crystal & theory & remark & per-atom formation energy [eV atom⁻¹] \\
\hline
glassy Si$_{0.59}$B$_{0.22}$Al$_{0.19}$O$_{1.795}$ & ML-r2SCAN+rVV10 & a learned potential made the glass & -2.89 \\
glassy Al$_{44}$C$_{56}$ (2.411 g/cc) & ML-r2SCAN+rVV10 & a learned potential made the glass & 0.22 \\
amorphous Ta62W21Al17 oxide & ML-r2SCAN+rVV10 & a learned potential made the glass & -2.85 \\
glassy La$_{0.74}$Si$_{0.19}$Hf$_{0.07}$O$_{1.63}$ & ML-r2SCAN+rVV10 & a learned potential made the glass & -3.63 \\
glassy Ti$_{0.52}$Bi$_{0.38}$Ga$_{0.1}$O$_{1.76}$ & ML-r2SCAN+rVV10 & a learned potential made the glass & -2.52 \\
glassy As$_{18}$Sb$_{52}$Te$_{30}$ & ML-r2SCAN+rVV10 & a learned potential made the glass & 0.08 \\
glassy Ti$_{0.53}$Ta$_{0.29}$Zr$_{0.18}$O$_{2.145}$ & ML-r2SCAN+rVV10 & a learned potential made the glass & -3.28 \\
glassy B$_{41}$Ca$_{59}$ & ML-r2SCAN & a learned potential made the glass & -0.16 \\
glassy Al$_{0.61}$Si$_{0.31}$La$_{0.08}$O$_{1.655}$ & ML-r2SCAN+rVV10 & a learned potential made the glass & -3.18 \\
amorphous La45B9H27N19 at 1.911 g/cm³ & ML-r2SCAN+rVV10 & a learned potential made the glass & -0.94 \\
glassy Ge$_{28}$Se$_{47}$Te$_{25}$ & ML-r2SCAN+rVV10 & a learned potential made the glass & -0.11 \\
glassy Ti$_{0.79}$Y$_{0.21}$O$_{1.895}$ & ML-r2SCAN+rVV10 & a learned potential made the glass & -3.46 \\